Machine-learning estimates, not calculations

Crystal, Space group, Case, Method, Binding energy (positive if they attract) (Fermi level at the conduction band's bottom) [eV]
monoclinic HfO2, "P21/c, #14", O–Mg defect pair (O_i–Mg_Hf), ML-estimated HSE, -0.52